These calculated values have been blurred a little, so none is exact.

The entry for a Se-for-P substitution paired with a P monovacancy in zinc-blende indium(III) phosphide records the approximate DFT-r2SCAN metastable trap level E_t − E_v (+2/+1) as 0.15 eV.
Approximate DFT-r2SCAN predicts the metastable trap level E_t − E_v (-1/-2) for a Ge-for-Al substitution paired with a N-for-O substitution in sapphire (aluminium oxide) to be 5.4 eV.
Turning to a Mg-for-Ga substitution paired with an As monovacancy in zinc-blende gallium(III) arsenide (F4̄3m, #216), the approximate DFT-HSE06 metastable trap level E_t − E_v (+2/+1) amounts to 0.21 eV.
Approximate DFT-r2SCAN | the H interstitial paired with the H interstitial in corundum (aluminium oxide) | metastable trap level E_t − E_v (+2/+1) | about 5.93 eV
The approximate DFT-HSE06 result for the metastable trap level E_t − E_v (+2/+1) of an O-for-N substitution paired with the H interstitial in boron nitride (F4̄3m, #216) is 2.92 eV.
The short answer is that the approximate DFT-HSE06 metastable trap level E_t − E_v (0/-1) for a Zr-for-La substitution paired with the O self-interstitial in A-lanthanum(III) oxide is 1.30 eV.
The metastable trap level E_t − E_v (0/-1) for a N-for-O substitution paired with a Sc-for-Hf substitution in monoclinic hafnium dioxide, according to approximate DFT-HSE06, is 1.76 eV.
The metastable trap level E_t − E_v (-3/-4) for an O-for-N substitution paired with the H interstitial in beta-trisilicon tetranitride (remark: the host may rearrange around O_N–H_i(-4); some electrons of O_N–H_i(-4) may be the host's own; O_N–H_i(-4) may not be converged), according to approximate DFT-HSE06, is about 5.26 eV.
If approximate DFT-r2SCAN is used for C on O's site next to Hf on Zr's site in monoclinic ZrO2 (P21/c), the resulting metastable trap level E_t − E_v (-1/-2) is about 2.10 eV.
The short answer is that the approximate DFT-HSE06 metastable trap level E_t − E_v (+1/0) for a N monovacancy paired with the H interstitial in sinoite (disilicon dinitride oxide) (remark: v_N–H_i(0) can rearrange into a lower defect; v_N–H_i can rearrange into a lower defect) is 1.18 eV.
Property: metastable trap level E_t − E_v (-3/-4); system: a N-for-O substitution paired with a Ta-for-Hf substitution in ordered Hf₀.₅Zr₀.₅O₂ (Pc, #7, an ordered alloy) (remark: some electrons of N_O–Ta_Hf(-4) may be the host's own); approximate PBE0 value: about 5.58 eV.
Based on approximate DFT-r2SCAN, the metastable trap level E_t − E_v (-1/-2) for a Mg-for-Hf substitution paired with a Sr-for-Hf substitution in monoclinic hafnium dioxide (remark: the host may rearrange around Mg_Hf–Sr_Hf(-2)) is estimated at 0.4 eV.
System: F on N's site in wurtzite GaN (P63mc); functional: approximate DFT-r2SCAN; metastable trap level E_t − E_v (+2/+1): 2.2 eV.
Property: metastable trap level E_t − E_v (+1/0); system: a S-for-O substitution paired with the F interstitial in baddeleyite-type hafnium dioxide (remark: S_O–F_i can rearrange into a lower defect); approximate DFT-HSE06 value: 3.16 eV.
This section concerns an Al-for-Zn substitution paired with an O monovacancy in indium gallium zinc oxide (P2/m, #10, an ordered alloy), whose metastable trap level E_t − E_v (+2/+1) in approximate DFT-r2SCAN is 0.92 eV.
If approximate DFT-HSE06 is used for C at a substitutional site paired with the F interstitial in elemental silicon-I, the resulting metastable trap level E_t − E_v (0/-1) is about 0.48 eV.
